# Surrogate-model predictions for real and hypothetical materials (not simulated directly)

AuRhS₂ (space group P6₃/mmc, No. 194) was studied in ML-r²SCAN+rVV10, where its me* equals 0.35 m₀.
the NiTiO₃ (0001) surface (space group R-3, No. 148) was studied in ML-DFT-r2SCAN, where its valence band maximum below the vacuum level equals 5.49 eV.